Estimates, from a fitted model

For each compound: ML-estimated c lattice parameter [ångströms]; ML-estimated mean atomic volume [Å³ per atom]; ML-estimated elastic modulus E [gigapascals]
Ba0.31Sr0.69TiO3 (P4mm): 6.47 12.26 220
RbTa3Se2O12 (P-3m1): 10.99 15.21 94
CsCo2Pt2 (I4/mmm): 11.22 22.0 70
YFeCo7 (P6_3/mmc): 9.07 13.18 152
MnZnSi (P4/nmm): 6.11 14.03 165
LaPd2Sn2 (P4/nmm): 10.46 22.3 79
SrO0.95S0.05 (P6_3mc): 6.85 17.51 131
YInNi (P-62m): 3.615 20.1 94